These calculated values have been blurred a little, so none is exact

Task: estimate the approximate HSE06 result for a nearest-neighbor pair of an extra, interstitial hydrogen atom and a F_i interstitial in monoclinic HfO2 (remark: F_i–H_i can rearrange into a lower defect; F_i can rearrange into a lower defect).
Answer: complex binding energy for total charge -2 -0.37 eV

Q: What does approximate HSE06 give for the F_O-V_O complex in Hf0.5Zr0.5O2 in hafnia's polar orthorhombic form, with Hf and Zr in alternate (001) planes?
A: The transition level above valence band (0/-3) is 5.13 eV.